Estimated by a model fitted to DFT

1. Pm-3n Nb<sub>3</sub>Te(111) deposited on P-3m1 BaMg<sub>2</sub>P<sub>2</sub>(0001): ML-predicted r2SCAN+rVV10 (remark: this method failed a lab check: work of separation) interfacial work of separation 2.5 J/m^2
2. Pm-3m ZrRh<sub>3</sub>(110) deposited on F-43m AlP(110): ML-predicted r2SCAN+rVV10 (remark: this method failed a lab check: work of separation) interfacial work of separation 3.5 J/m^2
3. Pm-3m SrHg(110) deposited on R-3c LaAlO<sub>3</sub>(10-14): ML-predicted r2SCAN+rVV10 (remark: this method failed a lab check: work of separation) interfacial work of separation 1.2 J/m^2
4. I4/mcm CuAl2(101) on Ibam SiS2(110): ML-predicted r2SCAN+rVV10 (remark: this method failed a lab check: work of separation) interfacial work of separation 0.3 J/m^2
5. P6<sub>3</sub>/mmc Ti<sub>2</sub>AlN(0001) deposited on Cmcm HfTe<sub>5</sub>(010): ML-predicted r2SCAN+rVV10 interfacial work of separation 2.2 J/m^2
6. I4/mmm TaNi<sub>2</sub>(110) deposited on Fm-3m Co<sub>2</sub>MnGa(110): ML-predicted r2SCAN+rVV10 interfacial work of separation 4.6 J/m^2
7. R-3m KErS<sub>2</sub>(0001) deposited on P2<sub>1</sub>/m Zn<sub>3</sub>Mo<sub>2</sub>O<sub>9</sub>(001): ML-predicted r2SCAN+rVV10 interfacial work of separation 0.6 J/m^2
8. P2<sub>1</sub> Te<sub>2</sub>O<sub>5</sub>(100) deposited on R-3 CaSnO<sub>3</sub>(0001): ML-predicted r2SCAN+rVV10 interfacial work of separation 0.9 J/m^2
9. Pbam Ti9Se2(010) on P63/mmc Os(0001): ML-predicted r2SCAN+rVV10 interfacial work of separation 3.6 J/m^2
10. Li(110) on NiGe(011) (MnP structure): ML-predicted r2SCAN+rVV10 (remark: this method has passed no lab check, and failed one on pairs that react) interfacial work of separation 2.3 J/m^2
11. Au(001)/ThO<sub>2</sub>(111): ML-predicted r2SCAN+rVV10 (remark: this method failed a lab check: a work of adhesion's change between two substrates) interfacial work of separation 0.8 J/m^2
12. P-3m1 Ti2O(10-10) on P63/mmc V2AlC(0001): ML-predicted r2SCAN+rVV10 interfacial work of separation 5.3 J/m^2
13. Im-3m Ta(100) deposited on Fm-3m NiSi<sub>2</sub>(111): ML-predicted r2SCAN+rVV10 interfacial work of separation 4.2 J/m^2
14. Sc(0001)/BiOCl(001): ML-predicted r2SCAN+rVV10 (remark: this method failed a lab check: a work of adhesion's change between two substrates) interfacial work of separation 1.7 J/m^2
15. Fm-3m Cu(110) deposited on Pm-3m YZn(100): ML-predicted r2SCAN+rVV10 interfacial work of separation 3.4 J/m^2
16. P-62m Pd2Ge(10-10) on P63/mmc TiSe(10-10): ML-predicted r2SCAN+rVV10 interfacial work of separation 2 J/m^2
17. Pbcn W<sub>2</sub>C(010) deposited on Im-3m Ta(111): ML-predicted r2SCAN+rVV10 interfacial work of separation 6 J/m^2
18. Pnma ZrGe(001) deposited on Pm-3m BaNbO<sub>3</sub>(110): ML-predicted r2SCAN+rVV10 interfacial work of separation 1.3 J/m^2
19. I4/m Nb5Te4(100) on Pm-3n Nb3Ge(100): ML-predicted r2SCAN+rVV10 interfacial work of separation 1.5 J/m^2
20. Im-3m Cr(100) on P6/mmm NdGa2(0001): ML-predicted r2SCAN+rVV10 interfacial work of separation 2.9 J/m^2
21. P-3m1 PtTe<sub>2</sub>(0001) deposited on Pm-3m YPt<sub>3</sub>(100): ML-predicted r2SCAN+rVV10 interfacial work of separation 2 J/m^2
22. P6<sub>3</sub>/mmc Cd(0001) deposited on P4<sub>2</sub>/mnm TaO<sub>2</sub>(101): ML-predicted r2SCAN+rVV10 interfacial work of separation 1 J/m^2
23. Fm-3m Pt(110) deposited on P-3m1 Pd<sub>3</sub>P<sub>2</sub>S<sub>8</sub>(0001): ML-predicted r2SCAN+rVV10 (remark: this method failed a lab check: work of separation) interfacial work of separation 1.1 J/m^2
24. Pm-3m YZn(100) deposited on P6<sub>3</sub>/mmc Re(0001): ML-predicted r2SCAN+rVV10 interfacial work of separation 3.6 J/m^2
25. Pt(001)/CoSi(110): ML-predicted r2SCAN+rVV10 (remark: this method has passed no lab check, and failed one on pairs that react) interfacial work of separation 4.2 J/m^2
26. Fm-3m Pt(100) deposited on P6<sub>3</sub>/mmc Ti<sub>2</sub>GaN(0001): ML-predicted r2SCAN+rVV10 interfacial work of separation 6.6 J/m^2
27. Pnma GeSe(100) on I-42d AgInSe2(110): ML-predicted r2SCAN+rVV10 interfacial work of separation 0.3 J/m^2
28. Pm-3m ScPt(110) deposited on Fdd2 Y<sub>3</sub>Ge<sub>5</sub>(001): ML-predicted r2SCAN+rVV10 interfacial work of separation 2.2 J/m^2
29. P4/mmm NbRu(111) deposited on Fm-3m KF(100): ML-predicted r2SCAN+rVV10 (remark: this method failed a lab check: work of separation) interfacial work of separation 0.9 J/m^2
30. Pnnm PtGe2(110) on F-43m LiAlSi(110): ML-predicted r2SCAN+rVV10 (remark: this method failed a lab check: work of separation) interfacial work of separation 1.5 J/m^2
31. P63/mmc PdTe(10-11) on Cmcm HfTe5(010): ML-predicted r2SCAN+rVV10 interfacial work of separation 0.6 J/m^2
32. I4/mcm Co<sub>2</sub>B(110) deposited on I4<sub>1</sub>md TaP(103): ML-predicted r2SCAN+rVV10 interfacial work of separation 3.8 J/m^2